# Approximate values from a learned model for materials that may not exist

- CaPd4Si3 (P4/mmm), (113) surface: ML-r2SCAN work function φ 4.12 eV
- TiPt$_3$ on aluminum arsenide (001): ML-r2SCAN interface energy per unit area 0.42 J/m2
- La$_2$S$_4$O$_{11}$ (P2$_1$/c), (101) face: ML-r2SCAN E$_{vac}$ − E$_{VBM}$ 6.65 eV
- BaSrCu$_2$S$_3$ (C2/m), (010) face: ML-r2SCAN E$_{vac}$ − E$_{VBM}$ 3.51 eV
- V$_3$Pt on silicon (110), with segregated In: ML-r2SCAN with HSE06 band edges (remark: this method failed a lab check) n-type SBH 0.52 eV
- interface between nickel (001) and tantalum pentoxide (110) (B-type pentoxide structure): ML-r2SCAN+rVV10 with HSE06 band edges n-type SBH 1.72 eV
- melt-quenched amorphous Ir$_{75}$Ti$_{19}$P$_6$ (at.%): ML-r2SCAN (remark: a learned potential made the glass) ρ 15.06 g/cm3
- scandium monogermanide on CdZnTe$_2$ (001): ML-r2SCAN interface energy per unit area -0.07 J/m2
- melt-quenched amorphous Ca$_{63}$Zr$_{24}$Ni$_{13}$ (at.%): ML-r2SCAN (remark: a learned potential made the glass) ρ 2.62 g/cm3
- Y4Sc8In2GaN9 (P-31c): ML-r2SCAN ΔE$_f$ -1.71 eV/atom
- interface between CuZn (110) and titanium disilicide (010) (C54 structure): ML-r2SCAN+rVV10 (remark: this method failed a lab check) work of separation 2.68 J/m2
- Sr$_2$Au$_2$SbAs (P-6m2): ML-r2SCAN+rVV10 shear modulus 32.3 GPa